Surrogate-model predictions for possibly hypothetical materials (not calculations)

With ML-DFT (r2SCAN), we obtain for SnNi2Se (space group P63/mmc) an elastic constant (C44) of 40.6 GPa. With ML-DFT (r2SCAN), we obtain for Zn2Cu2Ba3As4 (space group P-3m1, no. 164) an elastic constant (C44) of 34.2 GPa.